Surrogate-model predictions

* cubic BAs, Cu substitutional on B neighboring interstitial Mn: ML-hybrid DFT (HSE06) (remark: shallow levels aren't counted) transition level ε(0/1-) measured from the VBM 0.7 eV